Calculated results with some random noise added

approximate HSE06 predicts that a H_i interstitial beside substitutional yttrium on the hafnium sublattice in hafnon, HfSiO4 has a ε(0/-2) above the valence band maximum of 5.46 eV.
approximate HSE06 gives the N_O-F_i pair in InGaZnO4 [P2/m] (an ordered alloy) (remark: N_O–F_i(+1) can rearrange into a lower defect; the host may rearrange around N_O–F_i(+1); N_O–F_i(0) can rearrange into a lower defect; the host may rearrange around N_O–F_i(0); N_O–F_i can rearrange into a lower defect) a location of ε(+1/0) above the valence band edge of 2.19 eV.
approximate HSE06 predicts that substitutional S on the O sublattice beside As in place of one Si atom in α-quartz SiO2 has a transition level for +1/0 relative to the VBM of 3.99 eV.
approximate HSE06 predicts that a nearest-neighbor pair of a missing C atom and P replacing a Si atom in 3C-SiC [F-43m] has a ε(+3/+2) above the valence band maximum of 0.7 eV.
approximate HSE06 gives C in place of one O atom paired with Si replacing a Zr atom in m-ZrO2 a transition level above valence band (+4/+3) of 2.32 eV.
approximate HSE06 gives a nearest-neighbor pair of a vacant N site and Be at an Al site in wurtzite AlN a (+1/0) level measured from the valence band maximum of 1.64 eV.
approximate HSE06 predicts that a La_Hf substitution next to the O vacancy in monoclinic HfO2 [P21/c] has a thermodynamic +1/0 level above the valence band of 4.12 eV.
approximate HSE06 predicts that a carbon atom occupying an oxygen site paired with yttrium in place of one zirconium atom in HfZrO4 [Pc] (an ordered alloy) has a ε(+1/-1) − E_V of 3.72 eV.
approximate HSE06 gives O on As's site in ZB GaAs (remark: the host may rearrange around O_As(-1)) a E(+1/-1) − E_VBM of 0.56 eV.
approximate HSE06 predicts that Al in place of one Ga atom next to Li at a Ga site in beta-Ga2O3 [C2/m] has a thermodynamic +1/0 level above the valence band of 1.69 eV.
approximate HSE06 predicts that one P atom in place of a host Si atom with one Au atom in place of a host Si atom as its nearest neighbour in silicon (remark: at or just beyond a band edge in HSE06) has a +2/+1 thermodynamic level (from VBM) of -0.13 eV.
approximate HSE06 predicts that substitutional Cl on the S site in the first coordination shell of a vacancy on the Mo sublattice in molybdenite (MoS2) [P63/mmc] has a -1/-2 ionization level above the VBM of 0.63 eV.
approximate HSE06 gives the Sn_Ge substitutional defect as a nearest neighbour of a vacancy on the Ge sublattice in zinc-blende SiGe (an ordered alloy) (remark: Sn_Ge–v_Ge(0) can rearrange into a lower defect; Sn_Ge–v_Ge(-1) can rearrange into a lower defect) a E(0/-1) − E_VBM of 0.13 eV.
approximate HSE06 gives a nearest-neighbor pair of Fe on the Ga site and substitutional As on the N sublattice in wurtzite GaN a transition level above valence band (+2/+1) of -0.1 eV.
approximate HSE06 gives the Y-on-Al substitution adjacent to the F-on-O substitution in alpha-Al2O3 [R-3c] (remark: some electrons of F_O–Y_Al(-2) may be the host's own) a thermodynamic -1/-2 level above the valence band of 7.29 eV.
approximate HSE06 gives the Si_Y substitutional defect with N substituting for O as its nearest neighbour in bixbyite Y2O3 (remark: N_O–Si_Y(+5) has rearranged away from the named sites; N_O–Si_Y(+5) may not be converged) a (+5/+4) level measured from the valence band maximum of 0.62 eV.
approximate HSE06 gives substitutional N on the O site as a nearest neighbour of a vacancy on the O sublattice in sinoite (Si2N2O) (remark: at or just beyond a band edge in HSE06) a transition level above valence band (-2/-3) of 6.72 eV.
approximate HSE06 predicts that the Si_N substitutional defect paired with one O atom in an interstitial position at nearest-neighbour distance in β-Si3N4 (remark: Si_N–O_i can rearrange into a lower defect) has a -1/-3 level, VBM-referenced of 4.65 eV.
approximate HSE06 predicts that nitrogen substituting for carbon paired with substitutional sulfur on the carbon sublattice in C [Fd-3m] has a +2/+1 level, VBM-referenced of 0.64 eV.